Machine-learning estimates, not calculations

zinc-blende Si0.5Ge0.5 (F-43m), copper–arsenic defect pair (Cu_i–As_Ge), ordered alloy | ML-HSE | binding energy (positive if they attract) (As_Ge(+1) + Cu_i(+1) → As_Ge–Cu_i(+2)) -0.27 eV
Pt (Fm-3m), N migration by the vacancy mechanism, fcc, on Pt's site, paired with a vacancy of Pt | ML-r²SCAN | migration barrier 0.86 eV
Si, copper–platinum defect pair (Cu_i–Pt_Si) | ML-estimated HSE | binding energy (positive if they attract) (Pt_Si(0) + Cu_i(+1) → Pt_Si–Cu_i(+1)) 0.49 eV
diamond-cubic C (Fd-3m), antimony–vacancy pair moving on the carbon sublattice, 2- charge state | ML-predicted r²SCAN | migration barrier 9.25 eV
4H-SiC, zinc–arsenic defect pair (Zn_Si–As_Si) | ML-predicted HSE (remark: shallow levels aren't counted) | transition level above valence band (+1/0) 0.04 eV
GaN, diffusion of interstitial manganese, 1+ charge state | ML-HSE | migration barrier 1.27 eV
rock-salt ZrN (Fm-3m), lithium–vacancy pair moving on the nitrogen sublattice | surrogate r²SCAN | migration barrier 3.32 eV
bulk 2H-WSe2 (P63/mmc), diffusion of interstitial zirconium, 2+ charge state | ML-predicted r²SCAN | migration barrier 1.69 eV
quartz-type GeO2, hydrogen–zirconium defect pair (H_i–Zr_Ge) | surrogate HSE (remark: shallow levels aren't counted) | transition level above valence band (+1/-1) 4.55 eV
GaSb, vacancy–selenium defect pair (v_Ga–Se_Sb) | estimated HSE | binding energy (positive if they attract) (Se_Sb(+1) + v_Ga(-1) → Se_Sb–v_Ga(0)) 0.74 eV
c-BAs, hydrogen–calcium defect pair (H_i–Ca_B) | estimated HSE | binding energy (positive if they attract) (Fermi level at mid-gap) 1.29 eV
ZnGaInO4 (P2/m), tin–iron defect pair (Sn_Ga–Fe_In), ordered alloy | ML-predicted HSE (remark: shallow levels aren't counted) | transition level below conduction band (+2/+1) 2.93 eV
ordered ferroelectric Hf0.5Zr0.5O2 (Pc), diffusion of interstitial selenium, 2+ charge state | ML-predicted r²SCAN | migration barrier 1.47 eV
orthorhombic YF3 (Pnma), diffusion of interstitial zirconium, 4+ charge state | surrogate HSE | migration barrier 2.33 eV
monoclinic HfO2, vacancy–indium defect pair (v_Hf–In_Hf) | surrogate HSE | binding energy (positive if they attract) (In_Hf(-1) + v_Hf(0) → In_Hf–v_Hf(-1)) 0.23 eV
ZnTe, hydrogen–gallium defect pair (H_i–Ga_Zn) | ML-predicted HSE (remark: shallow levels aren't counted) | transition level above valence band (+2/0) 0.64 eV